# Predictions of a model fitted to DFT for possibly hypothetical materials (not calculations)

ML-DFT-r2SCAN run on monoclinic Y₃AsC [#13] finished: plasma frequency = 1.81 eV
ML-r²SCAN+rVV10 with HSE06 band edges run on hexagonal WC(10-11) on top of orthorhombic Cu₂CdSiS₄(010) (remark: this method failed a lab check) finished: electron barrier = 1.09 eV
ML-DFT-r2SCAN run on trigonal Sc₄Cu₇Be intermetallic [#164], (01-14) facet finished: work function = 3.61 eV
ML-r²SCAN+rVV10 with HSE06 band edges run on PbO [Pbcm], Bi on Pb's site, in the growth that favours it most (remark: further charges may be stable) finished: formation energy with Fermi level in mid gap = -0.29 eV